Estimated by a model fitted to DFT

P4/mmm CoPt(001) on Pm-3m VTc(100) by estimated r²SCAN+rVV10 → W_sep 5.23 J/m2
Ba2TiO4(010) grown on YVO4(110) by estimated r²SCAN+rVV10 → W_sep 1.21 J/m2
MoB(110)/Hf(0001) interface by estimated r²SCAN+rVV10 (remark: this method has passed no lab check, and failed one on pairs that react) → W_sep 4.66 J/m2
Pd20Te7(01-12) grown on Pt(100) by estimated r²SCAN+rVV10 → W_sep 3.1 J/m2
InTe(110) grown on Ba3SnO(110) by estimated r²SCAN+rVV10 → W_sep 1.2 J/m2
I41/amd WB(001) on Fm-3m Ir2P(110) by estimated r²SCAN+rVV10 → W_sep 4.15 J/m2
Nb2AlC(0001) grown on TmTl(110) by estimated r²SCAN+rVV10 → W_sep 3.15 J/m2
ThIr5(0001) grown on Pt6Si5(001) by estimated r²SCAN+rVV10 → W_sep 4.89 J/m2
ZrNi3(10-10) grown on ZrSi(010) by estimated r²SCAN+rVV10 → W_sep 4.07 J/m2
I4/mcm Cr5B3(112) on P6/mmm MgB2(0001) by estimated r²SCAN+rVV10 → W_sep 5.93 J/m2
Y3Ge5(001) grown on TiGa3(001) by estimated r²SCAN+rVV10 → W_sep 2.18 J/m2
SrAgP(10-10) grown on Li3NbO4(100) by estimated r²SCAN+rVV10 → W_sep 0.52 J/m2
K2PdCl6(111) grown on ZnO(0001)B by estimated r²SCAN+rVV10 → W_sep 1.23 J/m2
P63/mmc MoTe2(0001) on Fm-3m Li3Sb(111) by estimated r²SCAN+rVV10 → W_sep 0.4 J/m2
P63/mmc Ti(10-10) on P4/nmm BiOI(001) by estimated r²SCAN+rVV10 (remark: this method failed a lab check: work of separation) → W_sep 0.98 J/m2
Ir2Si(010) grown on NbC(100) by estimated r²SCAN+rVV10 → W_sep 3.05 J/m2
Bi2Ir2O7(111) grown on Tc(0001) by estimated r²SCAN+rVV10 → W_sep 3.43 J/m2
Re(10-10) grown on KGa3(112) by estimated r²SCAN+rVV10 (remark: this method failed a lab check: work of separation) → W_sep 2.82 J/m2
Zr5Te6(10-10) grown on Pd4S(110) by estimated r²SCAN+rVV10 → W_sep 2.7 J/m2
DyH2(111) grown on TiIr3(111) by estimated r²SCAN+rVV10 → W_sep 3.05 J/m2
P63/mmc Sr(0001) on Pm-3m TiIr3(111) by estimated r²SCAN+rVV10 → W_sep 2.64 J/m2
ScPt(110) grown on Cu3Au(111) by estimated r²SCAN+rVV10 → W_sep 2.86 J/m2
TmAu(100) grown on P(010) by estimated r²SCAN+rVV10 (remark: this method failed a lab check: work of separation) → W_sep 2.21 J/m2
Pm-3m PrMg(100) on R-3m Bi2Te2Se(0001) by estimated r²SCAN+rVV10 (remark: this method failed a lab check: work of separation) → W_sep 1.9 J/m2